Predictions of a model fitted to DFT for possibly hypothetical materials (not first-principles results):

[ML-r2SCAN+rVV10 with HSE06 band edges] cubic CdTe(110)/monoclinic Ga2O3(100) interface: valence offset (film less substrate) = 2.54 eV
[ML-r2SCAN+rVV10 with HSE06 band edges] rhombohedral Ba3Nb2O8(01-15)/chalcopyrite AgAlTe2(101) interface: valence offset (film less substrate) = -3.10 eV